Estimates for ideal, clean interfaces

With ML-estimated r2SCAN+rVV10, we obtain for Fm-3m LaSb(100) on Pm-3m YZn(110) a work of separation of 1.4 J/m².

With ML-estimated r2SCAN+rVV10, we obtain for P-3m1 Co2AlSi2(11-20) on P21/c La2SiO5(010) (remark: this method failed a lab check: work of separation) a work of separation of 1.1 J/m².

Calculations on the Cmcm YSi(010)/Pbcn W₂C(101) interface with ML-estimated r2SCAN+rVV10 yield a work of separation of 2.7 J/m².

Calculations on the Pmn2₁ Ag₃PS₄(010)/P3̄m1 SrMg₂N₂(0001) interface with ML-estimated r2SCAN+rVV10 yield a work of separation of 1 J/m².

With ML-estimated r2SCAN+rVV10, we obtain for the P6₃/mmc Cd(0001)/Pnma Na₂S₅(110) interface (remark: this method failed a lab check: work of separation) a work of separation of 0.4 J/m².

With ML-estimated r2SCAN+rVV10, we obtain for Cmcm YSi(010) on Pm-3m YbHg(110) a work of separation of 1.7 J/m².

Calculations on the Pm3̄m MgAu(110)/Pm3̄m ZrRu(100) interface with ML-estimated r2SCAN+rVV10 yield a work of separation of 3 J/m².

With ML-estimated r2SCAN+rVV10, we obtain for the I4̄ Ni₃P(110)/Fm3̄m CeO₂(110) interface (remark: this method failed a lab check: work of separation) a work of separation of 1.2 J/m².

Calculations on Pnma NiSi(111) on Immm Rb2PtS2(011) with ML-estimated r2SCAN+rVV10 (remark: this method failed a lab check: work of separation) yield a work of separation of 1 J/m².

Calculations on P-3m1 Sc2C(0001) on P4/mmm NbRu(110) with ML-estimated r2SCAN+rVV10 yield a work of separation of 3.5 J/m².

Calculations on Pm-3n Nb3Au(100) on Fm-3m PaAs(100) with ML-estimated r2SCAN+rVV10 yield a work of separation of 2.8 J/m².

Calculations on the Im3̄m K(110)/Pmmn Cu₃Ge(100) interface with ML-estimated r2SCAN+rVV10 yield a work of separation of 1 J/m².

With ML-estimated r2SCAN+rVV10, we obtain for Y(0001) on BaSO4(100) (baryte structure) (remark: this method failed a lab check: a work of adhesion's change between two substrates) a work of separation of 1.2 J/m².

Calculations on the Pm3̄m YPt₃(110)/Fm3̄m TiN(100) interface with ML-estimated r2SCAN+rVV10 yield a work of separation of 2.7 J/m².

Calculations on the P6₃/mmc Ru(101̄1)/Pm3̄m ScAl₃(111) interface with ML-estimated r2SCAN+rVV10 yield a work of separation of 4.8 J/m².

Calculations on R-3m CaCN2(01-12) on Immm Sr2PdO3(001) with ML-estimated r2SCAN+rVV10 yield a work of separation of 0.8 J/m².

Calculations on R-3c Zr3O(0001) on P63/mmc Nb2GaC(0001) with ML-estimated r2SCAN+rVV10 yield a work of separation of 4.8 J/m².

With ML-estimated r2SCAN+rVV10, we obtain for the P6₃/mmc NiSb(101̄0)/Pm3̄m NdB₆(111) interface a work of separation of 1 J/m².

With ML-estimated r2SCAN+rVV10, we obtain for the P4/mbm Nb₃Si₂(110)/I4/mmm Gd₂BiO₂(101) interface a work of separation of 2.3 J/m².

Calculations on the P3̄m1 Ta₂C(0001)/Pnma CaTiO₃(100) interface with ML-estimated r2SCAN+rVV10 (remark: this method failed a lab check: work of separation) yield a work of separation of 2.6 J/m².

Calculations on the I4₁/a BaWO₄(001)/P4̄m2 AlGaAs₂(001) [zincblende (100)] interface with ML-estimated r2SCAN+rVV10 yield a work of separation of 0.7 J/m².

Calculations on the Pm3̄m HoTl(111)/C2/c ZnSiO₃(100) interface with ML-estimated r2SCAN+rVV10 (remark: this method failed a lab check: work of separation) yield a work of separation of 2.9 J/m².

With ML-estimated r2SCAN+rVV10, we obtain for the P6₃/mmc Ti(101̄0)/Im3̄m Li(110) interface a work of separation of 1.9 J/m².

With ML-estimated r2SCAN+rVV10, we obtain for I4/mmm WSi2(001) on P-6m2 GaSe(0001) (remark: this method failed a lab check: work of separation) a work of separation of 0.4 J/m².

Calculations on the Pm3̄m FeNi₃(100)/Pm3̄m ScRh₃(100) interface with ML-estimated r2SCAN+rVV10 yield a work of separation of 4.9 J/m².

Calculations on the F4̄3m GaN(110)/P2₁/c Ca₃WO₆(010) interface with ML-estimated r2SCAN+rVV10 yield a work of separation of 1.9 J/m².

With ML-estimated r2SCAN+rVV10, we obtain for a V(110)/polar orthorhombic hafnia-type HfO₂(110) stack (remark: this method failed a lab check: a work of adhesion's change between two substrates) a work of separation of 2.6 J/m².

With ML-estimated r2SCAN+rVV10, we obtain for the I4/mcm CuAl₂(211)/P4₂/ncm AuI(001) interface (remark: this method failed a lab check: work of separation) a work of separation of 0.4 J/m².

With ML-estimated r2SCAN+rVV10, we obtain for the I4₁md NbAs(101)/P6₃/mmc Nb₄AlC₃(0001) interface a work of separation of 3.7 J/m².

Calculations on the Pm3̄m YAg(100)/I4/mcm Cr₅B₃(101) interface with ML-estimated r2SCAN+rVV10 yield a work of separation of 3.9 J/m².

Calculations on Cu3Au(111) on NbB(111) (CrB structure) with ML-estimated r2SCAN+rVV10 (remark: this method has passed no lab check, and failed one on pairs that react) yield a work of separation of 3.3 J/m².

Calculations on the Pm3̄m ZrRu(110)/Pnma LaScO₃(100) interface with ML-estimated r2SCAN+rVV10 (remark: this method failed a lab check: work of separation) yield a work of separation of 2.2 J/m².